Machine-learning estimates, not calculations

[ML-predicted r2SCAN+rVV10] CoGe2 (201)/Re (10-10): interfacial work of separation = 3.76 J m⁻²
[ML-predicted r2SCAN+rVV10] Y5Ge3 (10-10)/KCl (110) (remark: this method failed a lab check: work of separation): interfacial work of separation = 0.73 J m⁻²
[ML-predicted r2SCAN+rVV10] MoP2 (010)/V2C (010): interfacial work of separation = 2.96 J m⁻²
[ML-predicted r2SCAN+rVV10] TiSi-ended Ti5Si3 (0001) covered by Ag (001) (remark: this method has passed no lab check, and failed one on pairs that react): interfacial work of separation = 2.23 J m⁻²